compound  theory  remark  Schottky barrier to the conduction band [eV]
Pt3Si on α-Ga2O3(0001)  ML-r2SCAN with HSE06 band edges  this method failed a lab check  1.11
Hf2Pd on c-BN(001)  ML-r2SCAN with HSE06 band edges  this method failed a lab check  3.00
MoIr3/AlGaN2(10-10) metal-semiconductor junction  ML-r2SCAN with HSE06 band edges  this method failed a lab check  2.13
PdSn3/N-terminated diamond(001) metal-semiconductor junction  ML-r2SCAN with HSE06 band edges  this method failed a lab check  3.32
MgB2/AlSb(110) metal-semiconductor junction  ML-r2SCAN with HSE06 band edges  this method failed a lab check  0.89
AuSb2 on In2AsP(001)  ML-r2SCAN with HSE06 band edges  this method failed a lab check  0.06
MgIr2/InAlP2(001) metal-semiconductor junction  ML-r2SCAN with HSE06 band edges  this method failed a lab check  0.99
NbN/Si(110) metal-semiconductor junction  ML-r2SCAN with HSE06 band edges  this method failed a lab check  0.48
TaIr/AlN(10-10) metal-semiconductor junction  ML-r2SCAN with HSE06 band edges  this method failed a lab check  2.78
HfN/SiGe(110) metal-semiconductor junction  ML-r2SCAN with HSE06 band edges  this method failed a lab check  0.79
CaSi2/SiGe(001) metal-semiconductor junction  ML-r2SCAN with HSE06 band edges  this method failed a lab check  0.59
In/6H-SiC(0001) metal-semiconductor junction  ML-r2SCAN with HSE06 band edges  this method failed a lab check  1.00
PtBi2/N-terminated diamond(111) metal-semiconductor junction  ML-r2SCAN with HSE06 band edges  this method failed a lab check  0.67
TaC/ZnO(000-1) metal-semiconductor junction  ML-r2SCAN with HSE06 band edges  this method failed a lab check  -0.02
Eu/β-Ga2O3(001) metal-semiconductor junction  ML-r2SCAN with HSE06 band edges  this method failed a lab check  -0.11
Yb/GaN(10-10) metal-semiconductor junction  ML-r2SCAN with HSE06 band edges  this method failed a lab check  0.97
Rh2Si/4H-SiC(000-1) metal-semiconductor junction  ML-r2SCAN with HSE06 band edges  this method failed a lab check  1.16
TaV2/AlGaN2(000-1) metal-semiconductor junction  ML-r2SCAN with HSE06 band edges  this method failed a lab check  1.67
ErPt2 on AlGaSb2(001)  ML-r2SCAN with HSE06 band edges  this method failed a lab check; 4f levels left out  0.36
WB on AlSb(110)  ML-r2SCAN with HSE06 band edges  this method failed a lab check  0.74
Cu on β-Ga2O3(100)  ML-r2SCAN with HSE06 band edges  this method failed a lab check  0.59
Er5Si3/SiGe(110) metal-semiconductor junction  ML-r2SCAN with HSE06 band edges  this method failed a lab check; 4f levels left out  0.56
ZrB2/ZnSe(001) metal-semiconductor junction  ML-r2SCAN with HSE06 band edges  this method failed a lab check  0.75
Pd2Ge/β-Ga2O3(001) metal-semiconductor junction  ML-r2SCAN with HSE06 band edges  this method failed a lab check  1.16